Machine-learning estimates, not calculations

| compound | theory | remark | result |
|---|---|---|---|
| Pnma Co2Si(101) on Im-3m Mo(100) | surrogate r²SCAN+rVV10 | - | separation work 4.86 J/m^2 |
| L10 NbIr (100)/SiO₂ (001) [P4₁2₁2] stack | surrogate r²SCAN+rVV10 | this method failed a lab check: work of separation | separation work 2.6 J/m^2 |
| Fm-3m YH2(111) on Pm-3m YbIn(111) | surrogate r²SCAN+rVV10 | - | separation work 1.56 J/m^2 |
| monoclinic Ba₃As₁₄ (010)/δ-UO₃ (110) stack | surrogate r²SCAN+rVV10 | - | separation work 0.64 J/m^2 |
| monoclinic Pt₃Si (101̄)/hexagonal Zr (0001) stack | surrogate r²SCAN+rVV10 | - | separation work 4.97 J/m^2 |
| monoclinic Co₂Al₉ (011)/rhombohedral LiRhO₂ (0001) stack | surrogate r²SCAN+rVV10 | this method failed a lab check: work of separation | separation work 1.3 J/m^2 |
| fcc Ag (100)/rhombohedral SrSn₂As₂ (0001) stack | surrogate r²SCAN+rVV10 | - | separation work 1.05 J/m^2 |
| orthorhombic MgTi₂O₅ (110)/rhombohedral ScAlCO (011̄2) stack | surrogate r²SCAN+rVV10 | - | separation work 1.12 J/m^2 |
| α-Pt₂Si (112)/WC-type MoP (101̄1) stack | surrogate r²SCAN+rVV10 | - | separation work 3.19 J/m^2 |
| body-centered tetragonal In (101)/cubic CoCr₂O₄ (111) stack | surrogate r²SCAN+rVV10 | this method failed a lab check: work of separation | separation work 1.29 J/m^2 |
| bcc Ta (111)/cubic Fe (100) stack | surrogate r²SCAN+rVV10 | - | separation work 4.61 J/m^2 |
| cubic Mo₃Si (100)/cubic TmAu (110) stack | surrogate r²SCAN+rVV10 | - | separation work 3.05 J/m^2 |
| hexagonal HfB₂ (101̄1)/γ-Li₃PO₄ (101) stack | surrogate r²SCAN+rVV10 | this method failed a lab check: work of separation | separation work 0.81 J/m^2 |
| cubic MgAl₂O₄ (110)/cubic PtP₂ (110) stack | surrogate r²SCAN+rVV10 | - | separation work 1.34 J/m^2 |
| Tl(0001) on CaF2(111) (fluorite structure) | surrogate r²SCAN+rVV10 | this method failed a lab check: a work of adhesion's change between two substrates | ideal work of separation (W_sep) 0.34 J/m^2 |
| CsCl-type HoHg (110)/orthorhombic AlGaN₂ (010) [wurtzite (10-10)] stack | surrogate r²SCAN+rVV10 | this method failed a lab check: work of separation | separation work 2.62 J/m^2 |